Estimated by a model fitted to DFT

## film of FeAs2(001) on SrZnO2(001)
surrogate r2SCAN+rVV10 results
work of separation per unit area: 1.56 J m-2

## film of Re(10-10) on hexagonal Co(10-10)
surrogate r2SCAN+rVV10 results
work of separation per unit area: 4.35 J m-2

## film of Ir3Si(001) on Mo(100)
surrogate r2SCAN+rVV10 results
work of separation per unit area: 5.84 J m-2

## Pmn21 AgCu2PS4(110) on P-3m1 TiS2(0001)
surrogate r2SCAN+rVV10 results
work of separation per unit area: 0.3 J m-2

## film of TaNi2(110) on Ru7B3(10-10)
surrogate r2SCAN+rVV10 results
work of separation per unit area: 5.41 J m-2

## Pm-3m NdZn(100) on P6/mmm YCu5(0001)
surrogate r2SCAN+rVV10 results
work of separation per unit area: 2.69 J m-2

## Pmmn RuB2(100) on Fm-3m Rb2Te(111)
surrogate r2SCAN+rVV10 results
remark: this method failed a lab check: work of separation
work of separation per unit area: 0.58 J m-2

## film of NbB(010) on K2PdCl6(110)
surrogate r2SCAN+rVV10 results
remark: this method failed a lab check: work of separation
work of separation per unit area: 2.47 J m-2